# Approximate values from a learned model for materials that may not exist (not first-principles results)

WSi2(110)/single-layer BiOI
functional: ML-r²SCAN+rVV10
work per unit area to rigidly separate the interface: 0.60 J/m2

P-3m1 BaMg2P2(0001)/I4/mmm Ba4As2O(001)
functional: ML-r²SCAN+rVV10 with HSE06 band edges
valence band offset of BaMg2P2 with respect to Ba4As2O: -0.36 eV

In4As3P (space group Pmm2, no. 25), point defect O_{P}
functional: ML-DFT-HSE06
remark: further charges may be stable
ε(1+/0) − Ev: 0.65 eV

VRuIr6(110) (space group Fm-3m, no. 225)
functional: ML-DFT-r2SCAN
work function Φ: 4.75 eV

Nb in the Ir matrix (T = 600 K)
functional: ML-DFT-r2SCAN
ΔG_seg (bulk → GB): -0.33 eV

Ca2MgO3 (space group Immm, no. 71)
functional: ML-DFT-r2SCAN
ε_inf: 3.43

melt-quenched amorphous Al25.9Si15.6Ti1.7O23.3N33.5
functional: ML-r²SCAN with HSE06's shift
remark: a learned potential made the glass; this method failed a lab check
estimated Eg (Tauc): 3.81 eV

Cd3Ga2S6 (space group Fdd2, no. 43), point defect Br_{S}
functional: an ML model of the study of a defect (r²SCAN, against HSE06's band edges)
remark: further charges may be stable
energy of formation of the defect with the Fermi energy at the gap centre, in the growth limit that favours it: 0.06 eV

K3GdSi2O7 (space group P63/mmc, no. 194)
functional: ML-DFT-HSE06
ε_inf: 2.58

C16H14Br2O4Zn (space group P-1, no. 2)
functional: ML-r²SCAN+rVV10
formation energy per atom: -0.26 eV per atom

a-SiO2/a-HfO2 heterostructure with a ternary oxide interlayer of 50 cation% Eu and 50 cation% Sm
functional: ML-DFT-r2SCAN
remark: a learned potential made the glass; this method failed a lab check; the HfO2 is largely crystalline
ΔVT: -0.466 V

CaRu6Ge5 (space group Cmmm, no. 65)
functional: ML-DFT-r2SCAN
estimated energy gap: 0.00 eV

Cs2Pd3Se4 (space group Fddd, no. 70), point defect Cl_{Se}
functional: ML-DFT-HSE06
remark: further charges may be stable
ε(1+/0) − Ev: 1.03 eV

InP (space group P63mc, no. 186), point defect Hg_{In}
functional: ML-DFT-HSE06
remark: further charges may be stable
ε(0/1-) − Ev: 0.09 eV

Nb3Be on amorphous HfO2
functional: ML-DFT-r2SCAN
remark: a learned potential made the glass; this method failed a lab check
metal gate effective work function: 3.75 eV

BaMgBi4 (space group Immm, no. 71)
functional: ML-DFT-r2SCAN
bulk elastic modulus: 34.4 GPa